{"formula": "amorphous Ge47Si20S25Te8", "xc": "ML-r2SCAN+rVV10", "remark": "a learned potential made the glass", "elastic modulus [GPa]": 55}
{"formula": "rhombohedral Li3Sc5AlSnS9", "sg": "R-3m", "xc": "ML-r2SCAN+rVV10", "modulus of rigidity (G) [GPa]": 43.3}
{"formula": "orthorhombic Zn2GaIr3S8", "sg": "Cmce", "case": "(201) slab", "xc": "ML-r2SCAN meta-GGA", "surface energy [J/m²]": 0.94}
{"formula": "Hf5Nb10Al4B6Ru25", "sg": "Cmmm", "xc": "ML-r2SCAN meta-GGA", "plasma frequency [eV]": 2.24}